ML-DFT-r2SCAN gives Ti$_6$Mo$_5$Ru intermetallic in C2/m, no. 12 a Drude plasma energy ħΩ_p of 4.95 eV.

ML-DFT-r2SCAN predicts that CaYAu$_4$Zn$_2$ intermetallic in P4/mmm, no. 123 has an estimated E$_g$ of 0.00 eV.